However they are worded, all statements below give machine-learned estimates of the named method's results, not calculations or measurements. Some random noise has been added.

Surrogate HSE06 | a pair of adjacent defects in bixbyite Sc2O3 comprising the As_O substitutional defect and C on the O sublattice | binding energy (separated minus paired, all defects neutral) | 2.55 eV
The pairing energy (isolated neutral defects minus neutral pair, positive if bound) obtained with surrogate HSE06 for C on the Te sublattice immediately neighbouring the Si_Te substitutional defect in ZnTe is about 0.46 eV.
In the case of monolayer MoS2 containing the Cr_Mo substitutional defect and substitutional W on the Mo site as nearest neighbours (remark: all defects neutral), the defect-defect binding energy from surrogate HSE06 is about 0.8 eV.
When Ba at a site normally held by Zr with one Se atom in place of a host O atom as its nearest neighbour in zircon, ZrSiO4 is treated with surrogate HSE06, the binding energy (energy released when two neutral defects form a neutral pair) is 1.30 eV.
The pair stabilization energy (energy saved by combining two neutral defects into a neutral complex) for the nearest-neighbour pair of the P_O substitutional defect and interstitial Pd in fluorite CeO2, according to surrogate HSE06, is 2.9 eV.
For reference, the surrogate HSE06 association energy (energy released on pairing, with all species neutral) for Pd at a site normally held by Hf immediately neighbouring a single Cl atom replacing O in HfSiO4 (I41/amd) is 6.69 eV.
The binding energy (neutral pair relative to its separate neutral parts, positive if bound) that surrogate HSE06 assigns to one W atom in place of a host Zn atom directly beside the Sb-on-Te substitution in zinc-blende ZnTe is about 2.13 eV.
Entry for Mo on the Si sublattice in the first coordination shell of S substituting for C in 4H-SiC (remark: all defects neutral): surrogate HSE06 defect-pair binding energy = 2.22 eV.
If you need the binding energy (separated minus paired, all defects neutral) for one Fe atom in an interstitial position adjacent to S substituting for Te in zinc-blende CdTe, surrogate HSE06 gives about 0.3 eV.
